Machine-learning estimates for real and hypothetical materials (not simulated directly).

When amorphous B70Pb14Ta12Si4 oxide is calculated with ML-r2SCAN with HSE06's shift (remark: a learned potential made the glass; this method failed a lab check), the estimated optical band gap (Tauc) is 5.04 eV.
When 98.5GeO2·1.5Ta2O5 glass is calculated with ML-r2SCAN+rVV10 (remark: a learned potential made the glass), the Young modulus is 44.5 GPa.
When a dilute Mn dopant in bcc Ti is calculated with ML-r2SCAN, the heat of solution ΔH_sol from the pure element is -0.11 eV.
When Rh (001) in contact with Li2CO3 (001) (zabuyelite structure) is calculated with ML-r2SCAN+rVV10 (remark: this method failed a lab check), the work of separation (WoS) is 0.54 J m-2.